# ML estimates (not calculations)

| Formula | Symmetry | Case | Theory | Remark | Result |
|---|---|---|---|---|---|
| Ir(BF4)F2 | P2_1, #4 | - | ML-DFT (r2SCAN) | - | estimated bandgap energy 2.3 eV |
| Cr3Sb3Rh2 | R3, #146 | - | ML-r²SCAN+rVV10 | - | K0 108 GPa |
| 1L-SnS/Pt3Sn (111) | - | - | ML-r²SCAN+rVV10 with HSE06 band edges | this method failed a lab check | φBn 1.1 eV |
| rhombohedral NaYS2 (10-14) with a cubic ZnSe (100) overlayer | - | - | ML-r²SCAN+rVV10 | this method failed a lab check | work of separation (WoS) 0.8 J m⁻² |
| In0.5625Al0.3125Ga0.125As/In0.1875Al0.8125P interface on In0.25Al0.75As(001) | - | - | ML-HSE06 with spin–orbit coupling | this method failed a lab check | valence-band edge of In0.5625Al0.3125Ga0.125As above that of In0.1875Al0.8125P 0.6 eV |
| amorphous Ge14Ag6Te80 | - | - | ML-r²SCAN+rVV10 | a learned potential made the glass | density (d) 5.8 g/cm^3 |
| YScRh | Cm, #8 | paired Sc-on-Rh and Rh-on-Sc antisites, charge: 0 | ML-DFT (r2SCAN) | - | total energy change on exchanging the positions of two nearby atoms 1.7 eV |
| LuV31C31H | I4mm, #107 | - | ML-DFT (r2SCAN) | - | estimated bandgap energy 0.0 eV |
| Cs2Cu2CoS4 | P4_2/mcm, #132 | - | ML-DFT (r2SCAN) | - | elastic shear modulus 18 GPa |
| YRh5 on CdS (10-10) | - | - | ML-r²SCAN with HSE06 band edges | this method failed a lab check | φBn 0.0 eV |
| BeSrS | P2_1/m, #11 | neutral S vacancy defect (Vac(S)), sulfur chemical potential at its upper limit | ML-DFT (r2SCAN) | - | energy of formation 5.1 eV |
| rhombohedral MgTiO3 (0001) with a cubic K2S (110) overlayer | - | - | ML-r²SCAN+rVV10 | this method failed a lab check | work of separation (WoS) 1.0 J m⁻² |